An As(S) center in SrB2S4 (space group P21/c) was studied in ML-HSE06 hybrid DFT (remark: further charges may be stable), where its transition level above valence band (+1/0) equals 1.03 eV.

Within ML-r2SCAN and r2SCAN+rVV10, K3BS3 (space group P21/c) is found to have an electronic permittivity of 3.22.

CsCuO(PO4)At (space group P4/nmm) was studied in ML-r2SCAN+U and HSE06, where its static permittivity equals 8.8.

the SrSnO3/Ca0.5Pb0.5Zr0.5Hf0.5O3 heterojunction on a (001) SrTiO3 substrate was studied in an ML model of a dielectric-dependent hybrid with spin–orbit coupling (remark: this method failed a lab check), where its electron barrier from the first layer into the second equals 1.62 eV.

Within ML-r2SCAN meta-GGA, BaYPd10 (space group Pmmm) is found to have a plasma frequency of 4.03 eV.

An Er(Ba) center in Ba4TeSe3 (space group R3m) was studied in ML-HSE06 hybrid DFT (remark: further charges may be stable; 4f levels left out), where its transition level above valence band (+1/0) equals 2.54 eV.

V4Co5As5 (space group Cc) was studied in ML-r2SCAN meta-GGA, where its energy of formation equals -0.41 eV/atom.

Within ML-r2SCAN with HSE06 band edges, a La(Ba) center in SrBaSi (space group Pnma) (growth conditions most conducive to defect formation) (remark: further charges may be stable) is found to have a formation energy with Fermi level in mid gap of -0.25 eV.

Y3ZrSe4 (space group Cmmm) was studied in ML-r2SCAN meta-GGA, where its shear modulus equals 36.2 GPa.

Within ML-r2SCAN+rVV10, a two-layer CaPS3 slab (remark: this method failed a lab check) is found to have a work of separation of 0.203 J/m².

MgPtSe3O10 (space group P-3) was studied in ML-r2SCAN+rVV10, where its energy of formation equals -0.98 eV/atom.

Within ML-HSE06 hybrid DFT, HfPo (space group P-6m2) is found to have an estimated band gap of 0.00 eV.

Within ML-HSE06 hybrid DFT, BaZrH2Br8 (space group P-1) is found to have an estimated band gap of 3.70 eV.

Rb2AgVO4 (space group Fddd) was studied in ML-r2SCAN+rVV10, where its shear modulus equals 13.6 GPa.

Within ML-r2SCAN meta-GGA, amorphous SiO2/HfO2 with an oxide layer of 50% Ce and 50% Sr (remark: a learned potential made the glass; this method failed a lab check; the HfO2 is largely crystalline) is found to have a threshold shift of -0.732 V.

PtSi64 (space group R-3m) (T = 300 K) was studied in ML-r2SCAN meta-GGA, where its isotopically pure lattice thermal conductivity equals 10.6 W/(m K).

A N(S) center in BiSb7S12 (space group C2/m) was studied in ML-r2SCAN+rVV10 with HSE06 band edges (remark: further charges may be stable), where its transition level above valence band (0/-1) equals 0.04 eV.

Within ML-r2SCAN+rVV10, C6H2O2Cl4 (space group P21/c) is found to have an estimated band gap of 3.03 eV.

amorphous SiScOxNy (Si:Sc = 94:6, O:N = 67:33) was studied in an ML model of a learned potential, where its density equals 2.61 g/cm³.

Within ML-r2SCAN meta-GGA, C30H26N4S4 (111) (space group P-1) (from the bulk band edges) is found to have an ionization energy of 5.13 eV.

the AlGaP (Al fraction 0.25)/InAlP (In fraction 0.25) heterojunction on a (001) GaAs substrate was studied in ML-HSE06 with spin–orbit coupling (remark: this method failed a lab check), where its hole barrier from the first layer into the second equals 0.39 eV.

Within ML-r2SCAN+rVV10 with HSE06 band edges, Ta3N5 (110) deposited on LiF (100) is found to have a valence offset (film less substrate) of 4.67 eV.

Within ML-r2SCAN with HSE06 band edges, interstitial H in Ag2O3 (space group Fdd2) (remark: further charges may be stable) is found to have a transition level above valence band (+1/0) of 1.65 eV.

Within ML-r2SCAN+rVV10, Ga2AlAs3 (space group I-4m2) is found to have a mean lattice thermal conductivity with one isotope of each element at 300 K by the Boltzmann equation in r2SCAN of 37 W/(m K).